Machine-learning estimates, not calculations

| Compound | Method | Remark | Work of separation [J/m²] |
|---|---|---|---|
| KCl(100)/BeS(100) | estimated r2SCAN+rVV10 | - | 0.58 |
| Zr(0001)/Li3P(10-10) | estimated r2SCAN+rVV10 | this method failed a lab check: work of separation | 1.38 |
| Ge(111)/K2PdCl4(100) | estimated r2SCAN+rVV10 | - | 0.28 |
| CoSn2(110)/cubic C(111) | estimated r2SCAN+rVV10 | this method failed a lab check: work of separation | 3.12 |
| Ccce AuSn4(001) on R-3m TlErS2(0001) | estimated r2SCAN+rVV10 | this method failed a lab check: work of separation | 0.36 |
| BiOI(001)/tetragonal HfO2(001) | estimated r2SCAN+rVV10 | - | 0.2 |
| Hf(0001)/MgPd(110) | estimated r2SCAN+rVV10 | - | 3.2 |
| Pt3Ge(101)/BaMoO3(100) | estimated r2SCAN+rVV10 | - | 1.75 |
| SnO2(100)/Lu2WO6(001) | estimated r2SCAN+rVV10 | - | 1.33 |
| TaN(10-10) (P-6m2)/Ag4SiO4(101) | estimated r2SCAN+rVV10 | this method failed a lab check: work of separation | 1.33 |
| Ag2BaSnS4(001)/Sr4As2O(001) | estimated r2SCAN+rVV10 | - | 0.83 |
| YB2(10−11) (aluminium diboride type) covered by TiN(001) | estimated r2SCAN+rVV10 | this method has passed no lab check, and failed one on pairs that react | 2.04 |
| Nb(110) on Li3PO4(110) (lithiophosphate structure) | estimated r2SCAN+rVV10 | this method failed a lab check: a work of adhesion's change between two substrates | 0.72 |
| P6222 TaGe2(0001) on P42/mnm SnO2(101) | estimated r2SCAN+rVV10 | this method failed a lab check: work of separation | 2.35 |
| NiAl(110)/SrPd5(11-21) | estimated r2SCAN+rVV10 | - | 3.04 |
| Fd-3m LiGa(111) on Fm-3m NaCl(100) | estimated r2SCAN+rVV10 | this method failed a lab check: work of separation | 0.4 |
| ThSe(100)/ZnSe(110) | estimated r2SCAN+rVV10 | this method failed a lab check: work of separation | 0.77 |
| TiW(110) [bcc (110)]/Ag(100) | estimated r2SCAN+rVV10 | - | 3.05 |
| RuB2(001)/Ni2Si(100) | estimated r2SCAN+rVV10 | - | 4.71 |
| TaBO4(110)/ZnO2H2(001) | estimated r2SCAN+rVV10 | - | 1.2 |
| Hf5Te4(110)/Pd2B(101) | estimated r2SCAN+rVV10 | - | 1.89 |
| F-43m GaN(110) on C2/c SrAl4O7(001) | estimated r2SCAN+rVV10 | - | 1.44 |
| Hf2Te(001)/TiC(100) | estimated r2SCAN+rVV10 | - | 1.39 |
| RbLuO2(0001)/La2O2S(0001) | estimated r2SCAN+rVV10 | - | 0.22 |